Surrogate-model predictions

| compound | method | remark | ideal work of separation [J/m2] |
|---|---|---|---|
| Fm-3m Pb(100) on R-3m Sb(01-15) | surrogate r2SCAN+rVV10 | - | 0.6 |
| Pnma ZrPtGe(001) on I41/amd Sn(101) | surrogate r2SCAN+rVV10 | - | 2.3 |
| TiAl(101) on Ni2Si(101) (Co2Si structure) | surrogate r2SCAN+rVV10 | this method has passed no lab check, and failed one on pairs that react | 3.79 |
| cubic Co2MnSi(111)/tetragonal SrMoO4(112) interface | surrogate r2SCAN+rVV10 | this method failed a lab check: work of separation | 1.39 |
| tetragonal FePt(100)/tetragonal WO3(001) interface | surrogate r2SCAN+rVV10 | this method failed a lab check: work of separation | 1.3 |
| SiO2(100) [I-42d]/α-NaFeO2-type KBiS2(10-14) interface | surrogate r2SCAN+rVV10 | - | 1.06 |
| hexagonal NbN(10-10)/orthorhombic BaAg2(011) interface | surrogate r2SCAN+rVV10 | - | 1.53 |
| orthorhombic Sn2S3(001)/tetragonal SnO2(110) interface | surrogate r2SCAN+rVV10 | - | 0.5 |
| tetragonal AgLaOS(001)/tetragonal SrS2(001) interface | surrogate r2SCAN+rVV10 | - | 1.12 |
| MgCu2-type NdPt2(110)/tetragonal Ba4Sb2O(001) interface | surrogate r2SCAN+rVV10 | this method failed a lab check: work of separation | 1.45 |
| body-centered cubic Li(110)/CsCl-type YAg(111) interface | surrogate r2SCAN+rVV10 | - | 1.43 |
| body-centered cubic W(100)/hexagonal Tm(0001) interface | surrogate r2SCAN+rVV10 | - | 3.93 |